A fitted model's guesses for real and hypothetical materials (not simulated directly)

amorphous Hf76B16Zn8 oxide by ML-r2SCAN with HSE06's shift (remark: a learned potential made the glass; this method failed a lab check) → predicted Tauc gap 5.49 eV
Cr3AlMg2S8 [R-3m], (01-12) surface, from the bulk band edges by ML-DFT (r2SCAN) → ionisation energy 6.33 eV
HgZnO2 [C2/m], at 300 K by ML-DFT (r2SCAN) → κL (isotopically pure) 10.6 W m-1 K-1
ZrGe/β-Ga2O3 (100) by ML-r2SCAN with HSE06 band edges (remark: this method failed a lab check) → electron Schottky barrier 0.16 eV
Ag (110) contact to PdSe2 monolayer by ML-r2SCAN+rVV10 with HSE06 band edges (remark: this method failed a lab check) → electron Schottky barrier 0.69 eV
amorphous La88Zr12 oxide by ML-DFT (r2SCAN) (remark: a learned potential made the glass) → total dielectric constant (electronic + ionic) 26.7
K (110) on a TiO2-ended BaTiO3 (001) substrate by ML-r2SCAN+rVV10 with HSE06 band edges → electron Schottky barrier -0.26 eV
Ga2Sc2MgO7 [R-3], (0001) surface by ML-DFT (r2SCAN) → surface energy σ 1.17 J/m²
Cd4Al7RuSc2 [P-421m] by ML-DFT (r2SCAN) → predicted energy gap 0.00 eV
Pm2O2Se [P63/mmc] by ML-DFT (r2SCAN) → ΔEf -3.35 eV per atom
orthorhombic CoAsS (010) covered by orthorhombic antiperovskite Ba3GeO (010) by ML-r2SCAN+rVV10 (remark: this method failed a lab check) → W_sep 1.16 J/m²
amorphous Cr46Si36Al18 oxide by ML-DFT (r2SCAN) (remark: a learned potential made the glass) → predicted bandgap with tail states 2.67 eV